BeSe6Cl2 (P21/c); ML-r2SCAN+rVV10; me*: 1.48 mₑ
Ba₃Pb₂(BO₃)₃Br (C222₁, #20); ML-r²SCAN; me*: 1.34 mₑ
PH₃₀C₂₁SN₅O₆ (P2/c, #13); ML-r2SCAN+rVV10; me*: 8.1 mₑ
TbTi(CN)₆·4H₂O (Cmcm, #63); ML-r2SCAN+rVV10; me*: 8.8 mₑ
Cu₃HgF₈ (Pm-3m, #221); ML-r²SCAN; me*: 3.9 mₑ
BiAsS3 (Pnma); ML-r2SCAN+rVV10; me*: 0.33 mₑ
C2H8BiGeNS4 (P21); ML-r²SCAN; me*: 1.17 mₑ
As₂Pu₂NpS₆ (C2/m, #12); ML-r²SCAN; me*: 9.6 mₑ
Cs6I5Br (C2/m); ML-r2SCAN+rVV10; me*: 0.38 mₑ
C₁₅H₁₈N₂ (P-1, #2); ML-r2SCAN+rVV10; me*: 5.3 mₑ
NaAlBr₄ (I-4, #82); ML-r2SCAN+rVV10; me*: 0.39 mₑ
SrV₂O₆ (P2₁2₁2₁, #19); ML-r²SCAN; me*: 8.2 mₑ
LuCdAsSe (P63mc); ML-r2SCAN+rVV10; me*: 0.42 mₑ
Sr₃Co₂O₆ (Ccce, #68); ML-r2SCAN+U; me*: 6.9 mₑ
K₃AsO₄ (C2/c, #15); ML-r²SCAN; me*: 0.50 mₑ
AlTlSiTeS₃ (P2₁, #4); ML-r2SCAN+rVV10; me*: 0.78 mₑ
AlCd₄TePS₃ (P2₁, #4); ML-r2SCAN+rVV10; me*: 0.177 mₑ
(TiH₄)₂La₂(CO₃)(C₂O₄)₃·2H₂O (P-1, #2); ML-r2SCAN+rVV10; me*: 20.5 mₑ
La4Se7 (P-1); ML-r²SCAN; me*: 0.49 mₑ
SbYS₃ (R3c, #161); ML-r2SCAN+rVV10, without spin-orbit coupling, over all directions; me*: 0.90 mₑ
AgSbO₂(OH)₂ (P2₁/c, #14); ML-r2SCAN+rVV10; me*: 0.38 mₑ
BaYO4 (P-1); ML-r²SCAN; me*: 1.12 mₑ
La2Hf2O7 (I-4); ML-r2SCAN+rVV10; me*: 2.31 mₑ
C₁₆H₂₀Cl₂N₄Te₄ (C2, #5); ML-r2SCAN+rVV10; me*: 3.0 mₑ
RaSr₂As₂ (P-3m1, #164); ML-r2SCAN+rVV10; me*: 0.51 mₑ
KScO₂ (P-3m1, #164); ML-r²SCAN; me*: 0.98 mₑ
Bi2CrSbS6 (Pmn21); ML-r2SCAN+rVV10; me*: 0.85 mₑ
Na₆ZnS₄ (P6₃mc, #186); ML-r2SCAN, without spin-orbit coupling, over all directions; me*: 0.31 mₑ
K₄Cd₂Sn₂MoO₁₁ (C2, #5); ML-r2SCAN+rVV10; me*: 1.10 mₑ
CsSmSeS (P6₃/mmc, #194); ML-r2SCAN+rVV10; me*: 0.51 mₑ
MnSbS₂Br (C2/m, #12); ML-r2SCAN+rVV10; me*: 0.50 mₑ
CoAl₂F₉ (C2/m, #12); ML-r2SCAN+U; me*: 24.2 mₑ